Estimates, from a fitted model

Here we consider Mn2Se7 (#14), which has an ML-estimated direct gap of 0.08 eV. Here we consider CaP2, which has an ML-estimated direct gap of 0.28 eV.